ML estimates for possibly hypothetical materials

ML-r2SCAN gives a ScTa electrode on Al2O3 (remark: a learned potential made the glass) an unrelaxed work of separation of 4.0 J/m^2.
ML-r²SCAN+rVV10 gives the Im-3m W(100)/Fm-3m Ar(111) interface, fit 4 (remark: this method failed a lab check) a work of separation (WoS) of 0.2 J/m^2.
ML-r²SCAN+D3 predicts that a-Ga80Si20 (remark: a learned potential made the glass) has a predicted E_gap (excl. tail states) of 1.8 eV.
ML-r2SCAN predicts that AcGaAg2O4 (space group R-3m) has a shear modulus G of 23 GPa.
ML-r²SCAN+rVV10 predicts that non-crystalline P2O5–SrO–K2O–SiO2 (25.9 mol% P2O5, 40.6 mol% SrO, 14 mol% K2O, 19.6 mol% SiO2) (remark: a learned potential made the glass) has a formation energy E_f of -2.8 eV atom⁻¹.
ML-r2SCAN gives Na2Y2Ta2Si2O13 (space group P-1) an isotope-pure κph at T = 300 K, averaged over directions (BTE, r2SCAN) of 2.0 W/m-K.
ML-r2SCAN predicts that LaNb2O6(40-3) (space group C2/m) has a work function φ of 3.2 eV.
ML-r²SCAN+rVV10 predicts that Ca2AgAuSb2 (space group Pm) has a predicted bandgap energy of 0.0 eV.
ML-PBEsol predicts that the (001) surface of ScRh5Zn4 (space group P4/mmm) has a work function φ of 4.4 eV.
ML-r²SCAN+rVV10 predicts that non-crystalline Ti0.7Zr0.2Li0.07Y0.03O1.08N0.53 (remark: a learned potential made the glass) has a material density of 4.4 g/cm^3.
ML-r²SCAN+rVV10 predicts that the neutral S vacancy (V_{S}) in Sr5TeS4 (space group R-3m) (at the S-rich extreme) has a formation enthalpy of 5.4 eV.
ML-r²SCAN, quasi-harmonic to first order predicts that SrCo2Si2 (space group I4/mmm) has a mean linear thermal expansion coefficient at 300 K from r2SCAN of 10 ppm/°C.
ML-r2SCAN predicts that CaRuIrB2(116) (space group I-4m2) has a work function φ of 3.9 eV.
ML-r²SCAN+rVV10 predicts that non-crystalline Ga2O3–Nb2O5–Na2O (77 mol% Ga2O3, 18 mol% Nb2O5, 5 mol% Na2O) (remark: a learned potential made the glass) has a material density of 4.9 g/cm^3.
ML-PBEsol predicts that YFeZnGe2 (space group P3m1) has a formation energy per atom of -0.4 eV atom⁻¹.
ML-r2SCAN gives the (0001) surface of Y2BiS (space group P63/mmc) a surface energy σ of 1.0 J/m^2.